Estimates, from a fitted model

For each compound: ML-estimated conductivity effective mass of electrons [m₀]; ML-estimated compression modulus [GPa]
Pb<sub>0.6</sub>Sn<sub>0.4</sub>Se | 0.055 52
LiK2Sb | 0.20 16.8
ErMg<sub>3</sub>Sb<sub>2</sub>P | 0.48 50
Tl2PdI6 | 0.51 15.8
orthorhombic CCa<sub>2</sub> (#62) | 0.33 51
tetragonal ZnSb<sub>2</sub> (#98) | 0.13 42.8
RbHgSb | 0.050 22.6
RbAlTeI<sub>7</sub>Br | 1.0 9.7
CsHgSb | 0.08 20.0
GeS<sub>3</sub>Br<sub>16</sub> | 1.3 8.7
Cd<sub>1.15</sub>In<sub>1.7</sub>Sn<sub>0.135</sub>Zr<sub>0.015</sub>O<sub>4</sub> | 0.22 157
Sr<sub>2</sub>SiS<sub>4</sub> | 0.75 41.3
TlO | 0.56 59
Na<sub>5</sub>MgFe<sub>2</sub>BO<sub>8</sub> | 4.3 75
Zn0.6Be2.4P2 | 0.35 93
Mg<sub>2</sub>TeO<sub>5</sub> | 0.46 142